Estimates, from a fitted model

# ML-estimated Debye temperature [K]; ML-estimated bulk modulus [gigapascals]
Pd10Co3Al4 326 170
Co0.1Ta0.9 267 210
Os2Cl2O7 159 12
AlSiTe3 [R-3, rhombohedral] 193 32
Ti0.52V0.48 271 120
FeLiGe 352 70
EuGe2Bi2 170 47
Si0.97Re0.03 559 100
Tl2MnCeNa2Si4 233 51
ZrAsSe 346 100
MoRe2As 327 270
HfGa2Rh 315 150
CaRu2S2 318 110
CoBAsO 392 90
LaSr0.63Ba0.37NiO4 376 130
ZrCa6Se8 276 47
S0.92P0.08 187 10
MnPO3 469 100
Ag2FeSmLa2Sb7 228 69
DySb12Rh4 253 100
SrPtAs3 [I4mm] 249 90
Bi5In4Sr5 147 33
Ti1.028Nb0.08Fe1.222Sb 364 130
Sc2Si6MoRu6 465 210